Rough figures, taken from calculations and perturbed at random

When the Ge_{Al} defect in alpha-aluminum(III) oxide is calculated with approximate HSE06 (remark: some electrons of Ge_Al(-3) may be the host's own), the (−1/−3) transition level above the valence band is 7.48 eV. We ran approximate HSE06 on the v_{Zr}-Hf_{Zr} associate in monoclinic zirconium(IV) oxide (remark: the host may rearrange around Hf_Zr–v_Zr(0); Hf_Zr–v_Zr can rearrange into a lower defect; the host may rearrange around v_Zr(0); v_Zr can rearrange into a lower defect) and found that its pair binding energy ((Hf_{Zr}-v_{Zr})× from Hf_{Zr}× + v_{Zr}×, energy released on pairing) is 0.49 eV.